Surrogate-model predictions

{"formula": "HoHg(110) on top of Ga(111)", "xc": "ML-r2SCAN+rVV10", "work of separation (WoS) [J m⁻²]": 2.08}
{"formula": "SiTe2(0001) on top of YPd3(111)", "xc": "ML-r2SCAN+rVV10", "work of separation (WoS) [J m⁻²]": 1.79}
{"formula": "SiS2(010) on top of TlBr(110)", "xc": "ML-r2SCAN+rVV10", "work of separation (WoS) [J m⁻²]": 0.25}
{"formula": "Y3Ge5(010) on top of Zr3Al3C5(0001)", "xc": "ML-r2SCAN+rVV10", "work of separation (WoS) [J m⁻²]": 2.02}
{"formula": "CuS(0001) on top of TaAs2(20-1)", "xc": "ML-r2SCAN+rVV10", "work of separation (WoS) [J m⁻²]": 1.13}
{"formula": "Fe(110) on top of Rb2TeCl6(110)", "xc": "ML-r2SCAN+rVV10", "remark": "this method failed a lab check: work of separation", "work of separation (WoS) [J m⁻²]": 1.55}
{"formula": "I4/mmm Pt2Si(112) on P63/mmc ZrNi3(10-10)", "xc": "ML-r2SCAN+rVV10", "work of separation (WoS) [J m⁻²]": 3.8}
{"formula": "Bi2O2Se(101) on top of CaAgAs(10-10)", "xc": "ML-r2SCAN+rVV10", "work of separation (WoS) [J m⁻²]": 0.93}